Machine-learning estimates for known or invented materials:

Within ML-r²SCAN, hexagonal ErPdAl is found to have a modulus of rigidity of 35.0 GPa.